At the ML-DFT (LDA) level, a neutral Vac(Al) center in HfAuAl [F-43m] (aluminum chemical potential at its upper limit) shows a defect formation energy of 3.9 eV. At the ML-DFT-r2SCAN level, a neutral Vac(C) center in Sc3Ag2C [Cmmm] (carbon chemical potential at its upper limit) shows a defect formation energy of 1.6 eV. At the ML-DFT-r2SCAN level, a neutral Vac(Sr) center in NbSr [P-6m2] (strontium chemical potential at its upper limit) shows a defect formation energy of 1.5 eV. At the ML-DFT-r2SCAN level, a neutral Vac(Ga) center in Ti3Ga2B4 [P-6m2] (gallium chemical potential at its upper limit) shows a defect formation energy of 0.6 eV. According to ML-DFT-r2SCAN, a neutral Vac(N) center in Sc4In2N3 [P-3m1] (nitrogen chemical potential at its upper limit) has a defect formation energy of 4.2 eV. According to ML-r²SCAN+U, a neutral Vac(O) center in HfTl4Ni5Se4O17 [P3m1] (oxygen chemical potential at its upper limit) has a defect formation energy of 2.5 eV. At the ML-DFT-r2SCAN level, a neutral Vac(Ce) center in Ce2Ni5B4 [C2/m] (cerium chemical potential at its upper limit) shows a defect formation energy of 3.0 eV. At the ML-DFT-r2SCAN level, a neutral Vac(N) center in Sr6AlN5 [P6_3/mcm] (nitrogen chemical potential at its upper limit) shows a defect formation energy of 1.3 eV.